Estimates for ideal, clean interfaces

{"compound": "Sr4As2O(101)/SrGeTeO6(0001) interface", "method": "ML-estimated r2SCAN+rVV10", "ideal work of separation (W_sep) [J/m²]": 1.43}
{"compound": "gold(100)/LaCuO2(01-12) interface", "method": "ML-estimated r2SCAN+rVV10", "remark": "this method failed a lab check: work of separation", "ideal work of separation (W_sep) [J/m²]": 1.11}
{"compound": "platinum(111) deposited on Ta-terminated ditantalum nitride (0001)", "method": "ML-estimated r2SCAN+rVV10", "remark": "this method has passed no lab check, and failed one on pairs that react", "separation work [J/m²]": 6.47}
{"compound": "yttrium monosilicide (010)/rhombohedral copper aluminum oxide (01-12) interface", "method": "ML-estimated r2SCAN+rVV10", "remark": "this method failed a lab check: work of separation", "ideal work of separation (W_sep) [J/m²]": 1.16}
{"compound": "tungsten ditelluride (001)/LaZn(100) interface", "method": "ML-estimated r2SCAN+rVV10", "ideal work of separation (W_sep) [J/m²]": 1.57}
{"compound": "lead(111) deposited on Zr-terminated calcium zirconate (010)", "method": "ML-estimated r2SCAN+rVV10", "remark": "this method failed a lab check: a work of adhesion's change between two substrates", "separation work [J/m²]": 0.58}
{"compound": "Fm-3m Ir2P(111) on P63/mmc GaSe(0001)", "method": "ML-estimated r2SCAN+rVV10", "remark": "this method failed a lab check: work of separation", "ideal work of separation (W_sep) [J/m²]": 1.14}
{"compound": "Fm-3m LuS(100) on Fd-3m MgAl2O4(100)", "method": "ML-estimated r2SCAN+rVV10", "remark": "this method failed a lab check: work of separation", "ideal work of separation (W_sep) [J/m²]": 1.86}